# Surrogate-model predictions for real and hypothetical materials

We ran ML-DFT (r2SCAN) on a La4Mn3O12(001) slab in No. 14 (from the bulk band edges) and found that its IP is 5.47 eV.
We ran ML-DFT (r2SCAN) on a RaAl2O(BO3)2(10-14) slab in No. 155 (from the bulk band edges) and found that its IP is 6.62 eV.
When a VAsO4(112) slab in No. 63 (from the bulk band edges) is calculated with ML-hybrid DFT (HSE06), the IP is 7.79 eV.
When a MgSb2O6(001) slab in No. 136 (from the bulk band edges) is calculated with ML-hybrid DFT (HSE06), the IP is 7.63 eV.
We ran ML-hybrid DFT (HSE06) on an YOI(100) slab in No. 12 (from the bulk band edges) and found that its IP is 6.75 eV.
When a MnNiBr4(10-11) slab in No. 166 (from the bulk band edges) is calculated with ML-r2SCAN+U+rVV10, the IP is 7.12 eV.
We ran ML-r2SCAN+rVV10 on a LiGaBr4(100) slab in No. 14 (from the bulk band edges) and found that its IP is 7.52 eV.
When the (010) surface of H5Sb4P4 in C2/m (from the bulk band edges) is calculated with ML-hybrid DFT (HSE06), the IP is 4.76 eV.
When a Ca2MnP2(130) slab in No. 72 (from the bulk band edges) is calculated with ML-DFT (r2SCAN), the IP is 3.02 eV.
We ran ML-hybrid DFT (HSE06) on a Ni3SnO5(010) slab in No. 14 (from the bulk band edges) and found that its IP is 6.62 eV.
When a C14H9IN4O2(100) slab in No. 4 (from the bulk band edges) is calculated with ML-hybrid DFT (HSE06), the IP is 5.92 eV.
When the (102) surface of LiZnAs in P4/nmm (from the bulk band edges) is calculated with ML-hybrid DFT (HSE06), the IP is 4.08 eV.